* Ga2Ca2Si (C2/m), (20-1) surface: ML-r2SCAN+rVV10 surface energy σ 0.71 J/m^2
* NbSbO4 (I41md), at a temperature of 300 K: ML-r²SCAN κ_lat without phonon-isotope scattering 3.5 W/mK
* PtAuZr (P4/nmm), (103) surface: ML-r2SCAN+rVV10 surface energy σ 1.96 J/m^2
* KSrYCl6 (P-31c): ML-HSE06 predicted band gap 6.80 eV
* Tb2Sr3O5Te (P4/mmm): ML-r2SCAN+rVV10 ΔEf -3.26 eV per atom
* AlGa2SiHgAs5 (P21): ML-r²SCAN direction-averaged coefficient of linear thermal expansion (CLTE) at room temperature 6.7 ppm/K
* La2SiO5 (C2/c): ML-HSE06 (remark: without LO-TO splitting) highest phonon wavenumber at q = 0 (without LO–TO splitting) 969 cm⁻¹
* single-layer ZrSe2 contacted by Zn (10-10): ML-r2SCAN+rVV10 rigid work of separation 0.49 J/m^2
* SnPdCe (Pmmn), neutral Pd vacancy, in the palladium-rich limit: ML-r²SCAN formation energy E_f 1.91 eV
* amorphous Zn0.42Sn0.29Hf0.2Ga0.09O1.535: ML-r2SCAN+rVV10 (remark: a learned potential made the glass) E_form -2.17 eV per atom
* InAs0.1875P0.8125/In0.6875Al0.125Ga0.1875As on InP(001): ML-HSE06 with spin–orbit coupling (remark: this method failed a lab check) ΔEv (InAs0.1875P0.8125 relative to In0.6875Al0.125Ga0.1875As) -0.30 eV
* Au2V2Nb (I4/mmm), (213) surface: ML-r²SCAN work function φ 4.05 eV
* amorphous Si0.66La0.27Ta0.07O1.9: ML-HSE06 (remark: a learned potential made the glass) predicted band gap including tail states 5.64 eV
* interface of Ge with ZnS0.1875Se0.8125, (001) orientation, at the in-plane lattice constant of Si0.5Ge0.5: ML-HSE06 with spin–orbit coupling (remark: this method failed a lab check) ΔEc (ZnS0.1875Se0.8125 relative to Ge) 0.00 eV
* OsHfAs (P31m), neutral As vacancy, in the arsenic-rich limit: ML-r²SCAN formation energy E_f 2.45 eV
* Co2SmSi2 (P4/nmm): ML-r²SCAN B0 147 GPa
* amorphous Si0.32Ta0.29Sc0.23Al0.16O1.95: an ML model of a learned potential density 4.35 g/cm^3
* HfCa2O4 (Pbam), Li substitutional on Ca: ML-r2SCAN with HSE06 band edges (remark: further charges may be stable) acceptor level (0/-) above Ev 0.98 eV
* Tl2NiGeO4 (P-1), Ge and Ni on each other's sites, charge: 0: ML-r2SCAN+U close anti-site pair energy 1.78 eV
* Rh2YSi2 (P4/nmm), (201) surface: ML-r²SCAN work function φ 4.07 eV
* amorphous Zr0.6Hf0.4O2/3C-SiC gate stack: ML-r2SCAN with hybrid band edges (remark: a learned potential made the glass; this method failed a lab check) ΔEc (Zr0.6Hf0.4O2 relative to 3C-SiC) 2.06 eV
* amorphous SiO2/HfO2 stack with an oxide layer whose cations are 75% protactinium and 25% samarium: ML-r²SCAN (remark: a learned potential made the glass; this method failed a lab check; the HfO2 is largely crystalline) change in threshold voltage -0.199 V
* Al4TlP5 (P21): ML-HSE06 with spin-orbit coupling predicted band gap 2.06 eV
* HoCuTeS (P3m1): ML-HSE06 (remark: 4f levels left out) predicted band gap 1.66 eV